Neural-network predictions for known or invented materials (not first-principles results)

Cs2S2O3·H2O (C2/m), Cl-on-O substitution, in the growth regime where the defect forms most readily
functional: ML-r2SCAN with HSE06 band edges
remark: further charges may be stable
energy of defect formation with the Fermi level at the gap centre: 1.93 eV

PtGe/GaAs(001) metal-semiconductor junction
functional: ML-r2SCAN meta-GGA
γ_int: 0.78 J m⁻²

P42/nmc Zn3P2(001) on Fm-3m CaO(100)
functional: ML-r2SCAN+rVV10
remark: this method failed a lab check
W_sep: 0.77 J m⁻²

ZnSrSn2O6 (P1)
functional: ML-r2SCAN+U and HSE06
static dielectric constant ε0: 13.3